Machine-learning estimates, not calculations

Within ML-r2SCAN+rVV10, I4/mcm Ir3Si(001) on P63mc AlN(11-20) (remark: this method failed a lab check: work of separation) is found to have a work of separation of 3.13 J/m².